Rough figures, taken from calculations and perturbed at random

When N migration by the vacancy mechanism in Al2O3 (R-3c) (corundum, on O's site, paired with a vacancy of O, charge -1) is calculated with approximate HSE06 (remark: At the highest saddle the closed shell isn't the lowest electronic state), the 3D migration energy barrier E_m is 5.25 eV.
When F on C's site next to N on C's site in 4H-SiC (P63mc) is calculated with approximate HSE06 (remark: F_C–N_C(+4) may not be converged), the association energy for F(C)⁺³ + N(C)⁺¹ ⇌ (F(C)–N(C))⁺⁴ (positive if bound) is -1.35 eV.
When N on O's site next to Sr on Zr's site in monoclinic ZrO2 (P21/c) is calculated with approximate HSE06, the charge-state transition level (+3/+2) referenced to the VBM is 1.24 eV.
We ran approximate HSE06 on a N(O)-Ga(Zn) pair in wurtzite zinc oxide and found that its association energy for neutral pair from neutral constituents (positive if bound) is 1.95 eV.
When a Va(W)-Cl(Se) pair in 2H-tungsten diselenide is calculated with approximate HSE06, the association energy for n-type limit, E_F = E_c (positive if bound) is 2.25 eV.
When Sn on Si's site next to interstitial H in α-quartz SiO2 (P3221) is calculated with approximate HSE06, the charge-state transition level (0/-1) referenced to the VBM is 4.11 eV.
We ran approximate r²SCAN on Cl migration by the vacancy mechanism in Ga2O3 (C2/m) (β-phase, on O's site, paired with a vacancy of O, charge +3) (remark: The guest and the vacancy have formal charges of one sign, so they may repel, and be kept together only by the definition) and found that its migration barrier E_m in the [0 1 0] direction is 1.57 eV.
When Ga migration by the interstitial mechanism in Cu2O (Pn-3m) (cuprite, charge +1) is calculated with approximate r²SCAN, the 3D migration energy barrier E_m is 0.38 eV.
When B on C's site next to Si on C's site in C (Fd-3m) is calculated with approximate HSE06, the association energy for neutral pair from neutral constituents (positive if bound) is 0.21 eV.
We ran approximate HSE06 on a N(B)-C(B) pair in hexagonal boron nitride and found that its association energy for C(B)⁺¹ + N(B)⁺¹ ⇌ (C(B)–N(B))⁺² (positive if bound) is -1.68 eV.
When a Va(O)-Y(Ti) pair in anatase titanium dioxide (I4₁/amd, No. 141) is calculated with approximate HSE06, the association energy for Y(Ti)⁰ + Va(O)⁺² ⇌ (Y(Ti)–Va(O))⁺² (positive if bound) is -0.09 eV.
We ran approximate HSE06 on a Sn(Ga)-N(O) pair in IGZO (P2/m, No. 10) (ordered alloy structure) and found that its charge-state transition level (+1/0) under the CBM is 1.3 eV.